Surrogate-model predictions

formula	symmetry	case	theory	remark	result
wurtzite BeO	-	S_O-Ni_i pair	surrogate HSE06	shallow levels aren't counted	+1/0 level below the conduction band minimum 4.78 eV
GeO2	-	-1 state of diffusing B interstitials, α-quartz	surrogate r2SCAN	-	activation energy for migration 2.18 eV
HfZrO4	Pc	lanthanum in place of one hafnium atom next to a Lu_Zr substitution, an ordered alloy	ML-predicted HSE06	shallow levels aren't counted	thermodynamic +1/0 level above the valence band 0.69 eV
zinc-blende SiGe	F-43m	Be atom occupying a Ge site paired with a Si vacancy, an ordered alloy	estimated HSE06	-	binding energy (positive if they attract) (Fermi level at the valence band's top) 1.35 eV
monoclinic ZrO2	-	Ge_Zr substitutional defect directly beside Si at a site normally held by Zr	ML-predicted HSE06	-	complex binding energy, Ge_Zr(0) + Si_Zr(+1) → Ge_Zr–Si_Zr(+1) 0.66 eV
β-Ga2O3	-	substitutional Mo on the Ga sublattice beside substitutional Mg on the Ga sublattice	ML-HSE06	-	energy released by the reaction Mg_Ga(-1) + Mo_Ga(+2) → Mg_Ga–Mo_Ga(+1) 0.87 eV
ZnTe	F-43m	Al on Zn's site next to O on Te's site	ML-HSE06	shallow levels aren't counted	charge transition level (+1/-1) below the conduction band minimum 0.07 eV
zinc-blende BAs	-	W at a site normally held by B directly beside Sn substituting for B	estimated HSE06	shallow levels aren't counted	transition level above valence band (+3/+2) 0.24 eV
diamond-cubic Ge	Fd-3m	Li interstitial and the As_Ge substitutional defect on neighbouring sites	ML-estimated HSE06	-	energy released by the reaction As_Ge(+1) + Li_i(+1) → As_Ge–Li_i(+2) -0.33 eV
zinc-blende GaAs	-	Na at a Ga site next to substitutional O on the As sublattice	ML-estimated HSE06	-	neutral-state association energy 2.74 eV
diamond	-	1NN complex of substitutional Ga on the C site with an interstitial O atom	ML-predicted HSE06	shallow levels aren't counted	ε(-1/-3) above the valence band maximum 4.82 eV
bulk 2H-WS2	-	interstitial Ta in charge state +5	estimated r2SCAN	-	migration energy 1.47 eV
Al2O3	C2/m	Cr interstitial carrying total charge +1, θ-phase	surrogate r2SCAN	-	migration barrier 0.39 eV
4H-SiC	P63mc	first-neighbour pair formed by Mg substituting for Si and B on the C sublattice	ML-HSE06	shallow levels aren't counted	-1/-2 transition level relative to the CBM (downward) 1.38 eV
cubic CeO2	-	Mg atom occupying a Ce site paired with a Na atom occupying a Ce site	estimated HSE06	shallow levels aren't counted	+1/0 charge-state transition energy above the VBM 0.71 eV
crystalline InGaZnO4, with Ga and Zn ordered in rows	-	Ag on Ga's site next to a vacancy of Ga	ML-HSE06	-	binding energy (positive if they attract) (Fermi level at the conduction band's bottom) -1.83 eV